# Surrogate-model predictions for known or invented materials (not first-principles results)

Crystal & Theory & Remark & Mass per unit volume [g/cc] \\
\hline
amorphous GaBaOx (Ga:Ba = 62:38) & ML-r2SCAN+rVV10 & a learned potential made the glass & 5.17 \\
amorphous YHfTaOx (Y:Hf:Ta = 48:39:13) & ML-r2SCAN+rVV10 & a learned potential made the glass & 7.37 \\
amorphous HfSiLaOx (Hf:Si:La = 55:27:18) & ML-r2SCAN+rVV10 & a learned potential made the glass & 6.94 \\
amorphous AlNbHfOx (Al:Nb:Hf = 51:33:16) & ML-r2SCAN+rVV10 & a learned potential made the glass & 4.90 \\
amorphous Ni–Y–Si–B (50 at.% Ni, 23 at.% Y, 15 at.% Si and 12 at.% B) & ML-r²SCAN & a learned potential made the glass & 6.37 \\
amorphous Hf10Ge11Se79 & ML-r2SCAN+rVV10 & a learned potential made the glass & 4.76 \\
amorphous Bi65Ba25Hf10 oxide & ML-r2SCAN+rVV10 & a learned potential made the glass & 7.41 \\
amorphous Fe–Si–B (63 at.% Fe, 22 at.% Si and 15 at.% B) & ML-r²SCAN & a learned potential made the glass & 6.63 \\
amorphous La71In29 oxide & ML-r2SCAN+rVV10 & a learned potential made the glass & 6.35 \\
amorphous BBaAlOx (B:Ba:Al = 64:28:8) & ML-r2SCAN+rVV10 & a learned potential made the glass & 3.56 \\
amorphous Si-Al-B-O-N (cation ratio Si:Al:B = 73:17:10, N/(N+O) = 0.08) & ML-r2SCAN+rVV10 & a learned potential made the glass & 2.32 \\
amorphous Sn–Ge–Sb (39 at.% Sn, 28 at.% Ge and 33 at.% Sb) & ML-r2SCAN+rVV10 & a learned potential made the glass & 6.08 \\
amorphous Sn–As–Te (7 at.% Sn, 61 at.% As and 32 at.% Te) & ML-r2SCAN+rVV10 & a learned potential made the glass & 5.33 \\
amorphous Hf-Sc-La-O-N (cation ratio Hf:Sc:La = 42:38:20, N/(N+O) = 0.08) & ML-r2SCAN+rVV10 & a learned potential made the glass & 6.91 \\
amorphous Ag35Ga28Pb27Sn10 oxide & ML-r2SCAN+rVV10 & a learned potential made the glass & 7.12 \\
amorphous Fe–Co–Al (79 at.% Fe, 14 at.% Co and 7 at.% Al) & ML-r²SCAN & a learned potential made the glass & 7.46 \\
amorphous SiSrTaBiOx (Si:Sr:Ta:Bi = 34:25:22:19) & ML-r2SCAN+rVV10 & a learned potential made the glass & 5.57 \\
amorphous WNbZrLaOx (W:Nb:Zr:La = 28:27:26:19) & ML-r2SCAN+rVV10 & a learned potential made the glass & 5.55 \\
amorphous As–Se–S (16 at.% As, 48 at.% Se and 36 at.% S) & ML-r2SCAN+rVV10 & a learned potential made the glass & 3.51 \\
amorphous Ta65Si35 oxide & ML-r2SCAN+rVV10 & a learned potential made the glass & 5.67 \\
amorphous Co–P (91 at.% Co and 9 at.% P) & ML-r²SCAN & a learned potential made the glass & 8.56 \\
amorphous In19Te73Se8 & ML-r2SCAN+rVV10 & a learned potential made the glass & 5.73 \\
amorphous Al–B–C (72 at.% Al, 12 at.% B and 16 at.% C) & ML-r²SCAN & a learned potential made the glass & 3.30 \\
amorphous SiLaHfAlOx (Si:La:Hf:Al = 50:29:15:6) & ML-r2SCAN+rVV10 & a learned potential made the glass & 4.71 \\